AlBrCa2O3 (P4/nmm, #129) by ML-hybrid DFT (HSE06) => predicted band gap 5.58 eV
K2Rb3Te8Tl3 (Pbam, #55) by an ML model of an optimally tuned hybrid with spin-orbit coupling => predicted band gap 1.10 eV
O6RhSr3Y (Cc, #9) by ML-hybrid DFT (HSE06) => predicted band gap 3.85 eV
Be2Zn2TeS3 (C2) by ML-hybrid DFT (HSE06) => predicted band gap 3.39 eV